Estimated by a model fitted to DFT

Q: What does ML-estimated r2SCAN+rVV10 give for hexagonal CdSe (10-10)/orthorhombic TlAgTe (001)?
A: The ideal work of separation is 0.46 J/m2.

Q: What does ML-estimated r2SCAN+rVV10 give for I41md TaP(103) on P63/mmc Zr(10-10)?
A: The ideal work of separation is 4.29 J/m2.

Q: What does ML-estimated r2SCAN+rVV10 give for chalcopyrite MgGeAs2 (110)/tetragonal CuInSe2 (110)?
A: The ideal work of separation is 1.26 J/m2.

Q: What does ML-estimated r2SCAN+rVV10 give for P-3m1 Zr5Te6(11-20) on Pm-3n V3Sb(100)?
A: The ideal work of separation is 2.61 J/m2.